Calculated results with some random noise added

{"compound": "ZB GaAs", "system": "indium substituting for gallium next to a H_i interstitial", "method": "approximate HSE06", "fixed-charge binding energy (q = -1) [eV]": 0.11}
{"compound": "alpha-Al2O3", "space_group": "R-3c", "system": "substitutional nitrogen on the oxygen sublattice paired with nitrogen replacing an oxygen atom", "method": "approximate HSE06", "remark": "N_O–N_O(+4) may not be converged; the host may rearrange around N_O–N_O(+3); the host may rearrange around N_O–N_O(+4)", "thermodynamic +4/+3 level above the valence band [eV]": 1.33}
{"compound": "monoclinic HfO2", "space_group": "P21/c", "system": "O interstitial", "method": "approximate HSE06", "ε(+1/0) − E_V [eV]": 0.69}
{"compound": "wurtzite AlN", "system": "Sc occupying one Al site directly beside the N vacancy", "method": "approximate HSE06", "equilibrium binding energy at the conduction band's bottom [eV]": 1.88}
{"compound": "cubic Sc2O3", "system": "substitutional Si on the Sc sublattice paired with a H_i interstitial", "method": "approximate HSE06", "location of ε(0/-2) above the valence band edge [eV]": 5.48}
{"compound": "α-quartz SiO2", "system": "C_O substitution next to a Li_i interstitial", "method": "approximate HSE06", "pair binding energy at total charge -1 [eV]": 2.79}
{"compound": "cubic AlAs", "system": "Be_Al-V_As complex", "method": "approximate HSE06", "remark": "the host may rearrange around Be_Al–v_As(-2)", "binding energy of the pair in charge state -2 [eV]": -0.31}
{"compound": "C", "space_group": "Fd-3m", "system": "complex of B substituting for C and one O atom in place of a host C atom at nearest-neighbour separation", "method": "approximate HSE06", "thermodynamic 0/-1 level above the valence band [eV]": 3.66}
{"compound": "GeO2", "space_group": "P3121", "system": "Br on interstitial sites, q = +1, α-quartz", "method": "approximate r2SCAN", "migration enthalpy (along [0 0 1]) [eV]": 0.91}
{"compound": "4H-SiC", "system": "F_i interstitial beside the Si vacancy", "method": "approximate HSE06", "remark": "v_Si–F_i can rearrange into a lower defect", "(0/-1) level measured from the valence band maximum [eV]": 1.96}
{"compound": "GaN", "space_group": "P63mc", "system": "zirconium migration by the vacancy mechanism, wurtzite, on Ga's site, paired with a vacancy of Ga, charge -2", "method": "approximate HSE06", "energy barrier for diffusion (excluding formation) (in all three dimensions) [eV]": 2.53}
{"compound": "Ge", "system": "Ga_i carrying total charge +1, diamond-cubic", "method": "approximate r2SCAN", "migration barrier (in all three dimensions) [eV]": 1.52}
{"compound": "MgO", "space_group": "Fm-3m", "system": "Mg monovacancy with the Ti-on-Mg substitution as its nearest neighbour", "method": "approximate HSE06", "(0/-1) level measured from the valence band maximum [eV]": 3.96}
{"compound": "InGaZnO4", "space_group": "P2/m", "system": "nearest-neighbor pair of a missing In atom and Zn at a Ga site, an ordered alloy", "method": "approximate HSE06", "remark": "Zn_Ga–v_In(0) can rearrange into a lower defect; the host may rearrange around Zn_Ga–v_In(0); Zn_Ga–v_In can rearrange into a lower defect; the host may rearrange around v_In(0)", "binding energy (positive if they attract) (Zn_Ga(0) + v_In(0) → Zn_Ga–v_In(0)) [eV]": 0.98}
{"compound": "β-Si3N4", "system": "complex of P on the Si site and an O atom at an interstitial site", "method": "approximate HSE06", "transition level above valence band (+1/0) [eV]": 1.53}
{"compound": "beta-Ga2O3", "system": "S_O-Zr_Ga pair", "method": "approximate HSE06", "binding energy (positive if they attract) (Fermi level at mid-gap) [eV]": -0.35}
{"compound": "2H-MoS2", "system": "Re-on-Mo substitution and Se occupying one S site on neighbouring sites", "method": "approximate HSE06", "remark": "the donor level of Re_Mo is probably too deep", "E_B (neutral) [eV]": -0.17}
{"compound": "ZnS", "space_group": "F-43m", "system": "Cd_Zn-V_Zn pair in charge state -2, zinc-blende", "method": "approximate r2SCAN", "long-range migration barrier (in all three dimensions) [eV]": 1.37}
{"compound": "2H-WS2", "system": "H interstitial immediately neighbouring substitutional Nb on the W site", "method": "approximate HSE06", "complex binding energy with E_F at the conduction band's bottom [eV]": 0.01}
{"compound": "h-BN", "system": "Si_B-V_B complex", "method": "approximate HSE06", "remark": "Si_B–v_B(+1) has rearranged away from the named sites", "+1/0 level, VBM-referenced [eV]": 2}
{"compound": "zinc-blende InP", "space_group": "F-43m", "system": "single Zn atom replacing In as a nearest neighbour of C substituting for P", "method": "approximate HSE06", "binding energy with pair and constituents neutral [eV]": 0.03}
{"compound": "hexagonal La2O3", "space_group": "P-3m1", "system": "vacancy of La next to a vacancy of O", "method": "approximate HSE06", "remark": "the host may rearrange around v_La–v_O(+1)", "distance of the +1/-1 level below the conduction band [eV]": 4.05}
{"compound": "rhombohedral LaAlO3", "space_group": "R-3c", "system": "vacant O site paired with one N atom in place of a host O atom at nearest-neighbour distance", "method": "approximate HSE06", "energy of the 0/-1 transition below the conduction band bottom [eV]": 1.26}
{"compound": "In2O3", "space_group": "Ia-3", "system": "interstitial Mg atom carrying total charge +2, bixbyite", "method": "approximate HSE06", "migration barrier (in all three dimensions) [eV]": 1.29}
{"compound": "m-ZrO2", "system": "complex of substitutional Ca on the Zr site and the F interstitial at nearest-neighbour separation", "method": "approximate HSE06", "remark": "Ca_Zr–F_i can rearrange into a lower defect; F_i can rearrange into a lower defect", "Fermi-level-dependent binding energy at the conduction band's bottom [eV]": 0.19}
{"compound": "Cu2O", "space_group": "Pn-3m", "system": "Ti migration by the interstitial mechanism, cuprite, charge +2", "method": "approximate HSE06", "remark": "At the lowest form or the saddle a carrier is only weakly bound, and spreads over much of the supercell; The lowest form's or the saddle's largest moves, in the smaller cell and then in HSE06, add up to over 0.8 Å, so HSE06's value is less sure; At the highest saddle the closed shell isn't the lowest electronic state", "migration barrier (in all three dimensions) [eV]": 1.47}
{"compound": "silicon", "system": "interstitial Mg atoms in charge state +2", "method": "approximate r2SCAN", "kinetic barrier to long-range diffusion (in all three dimensions) [eV]": 1.1}
{"compound": "bcc Ta", "system": "Al_Ta bound to a nearest-neighbour Ta vacancy", "method": "approximate r2SCAN", "migration barrier (in all three dimensions) [eV]": 1.21}
{"compound": "zinc-blende ZnTe", "system": "complex of nitrogen substituting for tellurium and a vacancy on the zinc site", "method": "approximate HSE06", "remark": "N_Te–v_Zn can rearrange into a lower defect", "binding energy of the -1 complex [eV]": 0.09}
{"compound": "orthorhombic Si2N2O", "system": "diffusing Ta interstitials [+2], unpaired electrons: 3", "method": "approximate r2SCAN", "hopping barrier for long-range diffusion (along [0 0 1]) [eV]": 0.76}
{"compound": "cubic Y2O3", "system": "O vacancy paired with N at a site normally held by O at nearest-neighbour distance", "method": "approximate HSE06", "complex binding energy, N_O(-1) + v_O(+1) → N_O–v_O(0) [eV]": 0.39}
{"compound": "zircon, ZrSiO4", "system": "Ge_i(0)", "method": "approximate r2SCAN", "migration barrier (along [0 0 1]) [eV]": 0.01}